Surrogate-model predictions for possibly hypothetical materials:

We ran ML-r2SCAN+rVV10 on the (001) facet of Pb₂CuBr₆ in P1̄ and found that its ionization potential is 6.83 eV.
When InGaSb (In fraction 0.125)/AlSb grown on In₀.₂₅Al₀.₇₅Sb(001) is calculated with ML-HSE06+SOC (remark: this method failed a lab check), the electron barrier from the first layer into the second is 0.69 eV.
When P-1 HfZrO4(001) [baddeleyite (001)] on F-43m CdS(110) is calculated with ML-r2SCAN+rVV10 with HSE06 band edges, the valence offset (film less substrate) is -1.52 eV.
We ran ML-r2SCAN with HSE06 band edges on O vacancy in Y3GaO6 in R-3 (remark: further charges may be stable) and found that its transition level above valence band (+1/0) is 3.68 eV.
When glassy Se-Ge-Si (29 at.% Ge and 8 at.% Si, balance Se) is calculated with ML-hybrid DFT (HSE06) (remark: a learned potential made the glass), the estimated gap without tail states is 2.23 eV.
We ran ML-DFT (r2SCAN) on Cr3Fe3Co2B6 in Cmcm and found that its resistivity at 300 K is 55 μΩ cm.
We ran ML-HSE06+SOC on Al0.125Ga0.875As/ZnSe0.875Te0.125 on GaAs(001) (remark: this method failed a lab check) and found that its electron barrier from the first layer into the second is 0.03 eV.
When Fm-3m Co2MnAl(100) on Fd-3m La2Sn2O7(100) is calculated with ML-r2SCAN+rVV10 (remark: this method failed a lab check), the work of separation is 2.09 J/m².
We ran ML-r2SCAN+rVV10 on the (100) facet of RuTeSe in P2₁3 and found that its ionization potential is 5.06 eV.
We ran ML-r2SCAN and PBEsol+U on MnSc₂Se₂Te₂ in Cm and found that its static dielectric constant is 24.5.
We ran ML-r2SCAN+U on AlCrMoO₆ in P4₂nm (calculated at 300 K) and found that its isotopically pure lattice thermal conductivity is 15.0 W/(m K).
We ran ML-HSE06+SOC on In₀.₆₈₇₅Ga₀.₃₁₂₅As₀.₈₁₂₅P₀.₁₈₇₅/InGaAs (In fraction 0.875) grown on InP(001) (remark: this method failed a lab check) and found that its hole barrier from the first layer into the second is -0.15 eV.